Machine-learning estimates, not calculations

Task: estimate the ML-HSE result for a W–W defect pair (W(Hf)–W(Hf)) in ferroelectric orthorhombic HfO₂ (remark: shallow levels aren't counted).
Answer: E(+1/0) - E_VBM 3.56 eV